Machine-learning estimates, not calculations

Task: estimate the estimated r2SCAN+rVV10 result for I4/mmm WSi2(110) on F-43m ZnS(110) (remark: this method failed a lab check: work of separation).
Answer: work of separation per unit area 1.21 J/m2

Task: estimate the estimated r2SCAN+rVV10 result for Pm-3m SrHg(111) on R-3c AlF3(0001) (remark: this method failed a lab check: work of separation).
Answer: work of separation per unit area 1.48 J/m2

Q: What does estimated r2SCAN+rVV10 give for NbRh3(111) [Pm-3m]/YIr2(111) [Fd-3m]?
A: The work of separation per unit area is 4.23 J/m2.

Task: estimate the estimated r2SCAN+rVV10 result for I41/amd Mg2NF(001) on I-4 Cu2ZnSnSe4(100).
Answer: work of separation per unit area 0.37 J/m2

Task: estimate the estimated r2SCAN+rVV10 result for Nb3Se4(11-20) [P63/m]/WSe2(0001) [P63/mmc] (remark: this method failed a lab check: work of separation).
Answer: work of separation per unit area 0.19 J/m2

Q: What does estimated r2SCAN+rVV10 give for MgAu(110) [Pm-3m]/TaP(001) [I41md]?
A: The work of separation per unit area is 3.15 J/m2.

Q: What does estimated r2SCAN+rVV10 give for ScNi2(111) [Fd-3m]/AgBr(100) [Fm-3m] (remark: this method failed a lab check: work of separation)?
A: The work of separation per unit area is 2.14 J/m2.

Task: estimate the estimated r2SCAN+rVV10 result for Co2Si(100) [Pnma]/MgCu2(110) [Fd-3m].
Answer: work of separation per unit area 3.91 J/m2

Q: What does estimated r2SCAN+rVV10 give for La(111) [Fm-3m]/YNiBi(110) [F-43m] (remark: this method failed a lab check: work of separation)?
A: The work of separation per unit area is 2.03 J/m2.

Task: estimate the estimated r2SCAN+rVV10 result for TiH2(101) [I4/mmm]/Zn2SnO4(011) [Imma] [spinel (111)] (remark: this method failed a lab check: work of separation).
Answer: work of separation per unit area 2.55 J/m2

Task: estimate the estimated r2SCAN+rVV10 result for NdSe(100) [Fm-3m]/Ba3MgNb2O9(01-11) [P-3m1] (remark: this method failed a lab check: work of separation).
Answer: work of separation per unit area 2.11 J/m2

Task: estimate the estimated r2SCAN+rVV10 result for Li(100) [Im-3m]/Sr2TiO4(001) [I4/mmm] (remark: this method failed a lab check: work of separation).
Answer: work of separation per unit area 1.03 J/m2

Q: What does estimated r2SCAN+rVV10 give for Ir(100) [Fm-3m]/YIr2(110) [Fd-3m]?
A: The work of separation per unit area is 4.73 J/m2.

Q: What does estimated r2SCAN+rVV10 give for GeF2(101) [P212121]/AlGaN2(010) [Pmc21] [wurtzite (10-10)]?
A: The work of separation per unit area is 1.25 J/m2.

Q: What does estimated r2SCAN+rVV10 give for TlBiTe2(0001) [R-3m]/CaMg2Bi2(0001) [P-3m1]?
A: The work of separation per unit area is 0.6 J/m2.

Q: What does estimated r2SCAN+rVV10 give for CoGa3(001) [P42/mnm]/Ag2F(01-11) [P-3m1]?
A: The work of separation per unit area is 1.86 J/m2.